Estimates, from a fitted model

For each compound: ML-estimated bandgap [electronvolts]; ML-estimated enthalpy of formation from the elements [eV/atom]
Y1.53La0.47Zr2O7 (yttrium lanthanum zirconium oxide) | 5.0, -3.9
Mn3AsO5F | 4.1, -2.1
Ta2SrP2O11 | 4.0, -3.0
Ga0.92In0.08N | 3.0, -0.66
Cu7O4 (copper oxide) | 2.2, -0.62
LiNiAs0.37V0.63O4 | 2.5, -2.0
CsSe2O6 | 3.9, -1.0
AgZn2InSe4 (silver zinc indium selenide) | 1.4, -0.64
ClCuHgTe | 1.9, -0.43
Yb4Se7Pb | 1.1, -1.7
Cu8SiSe5.52S0.48 | 1.4, -0.28
Ga2Cu0.9Tl0.1S3.5 (gallium copper thallium sulfide) | 2.3, -0.8
Zr0.9682Sn0.0618S2 | 1.7, -1.7
SeSb (No. 61) | 0.79, -0.22
Ag2InAlTe4 (silver indium aluminum telluride) (No. 82) | 1.5, -0.37
Bi0.49Mg3Sb0.375Te0.01Yb1.125 | 0.34, -0.48